SrCa$_{2}$Te$_{3}$ (P$\bar{3}$m1)
functional: ML-r2SCAN+rVV10 and r2SCAN
hole Fröhlich coupling constant: 1.29

CdCl$_{2}$ (R$\bar{3}$m)
functional: ML-r2SCAN+rVV10 and r2SCAN
hole Fröhlich coupling constant: 4.8